ML estimates for known or invented materials (not calculations):

We ran ML-r²SCAN with HSE06 band edges on Nb3Ga on Ge(001) (remark: this method failed a lab check) and found that its Schottky barrier height for electrons is 0.49 eV. When AlAs/Hg0.375Zn0.625S0.0625Se0.9375 on InP(110) is calculated with ML-HSE06 with spin–orbit coupling (remark: this method failed a lab check), the barrier height for electrons going from AlAs to Hg<sub>0.375</sub>Zn<sub>0.625</sub>S<sub>0.0625</sub>Se<sub>0.9375</sub> is -0.99 eV. We ran ML-r²SCAN+rVV10 on LiReO<sub>2</sub>F<sub>4</sub> (2L) (remark: this method failed a lab check) and found that its work of separation is 0.296 J m⁻². When monoclinic lanthanum vanadate (101) (from the bulk band edges) is calculated with ML-HSE06, the ionization potential (IP) is 8.43 eV. We ran ML-r²SCAN+rVV10 on Bi(0001) in contact with LaB<sub>6</sub>(111) (remark: this method failed a lab check) and found that its work of separation is 0.52 J m⁻². When Hf<sub>6</sub>ZnGa<sub>2</sub> in P-62m, hexagonal is calculated with ML-PBEsol with spin–orbit coupling, the resistivity ρ at 300 K is 53 uOhm cm. When the point defect Sb<sub>As</sub> in zinc diarsenide (ZnAs<sub>2</sub>) in P4<sub>3</sub>2<sub>1</sub>2, tetragonal is calculated with ML-HSE06 (remark: further charges may be stable), the donor level (0/+1) above E<sub>v</sub> is 0.01 eV. We ran ML-r²SCAN on the point defect V<sub>O</sub><sup>0</sup> in HfSnO<sub>4</sub> in I4<sub>1</sub>/amd, tetragonal (O-rich limit) and found that its ΔE<sub>f</sub> is 3.51 eV.